Properties predicted by machine learning (not simulated directly)

[ML-DFT-HSE06] hexagonal V3TiSb2 [P-6m2]: predicted energy band gap = 0.0 eV
[ML-r2SCAN+rVV10] monoclinic Fr3AsSe4 [Pm]: electron effective mass m* = 0.8 mₑ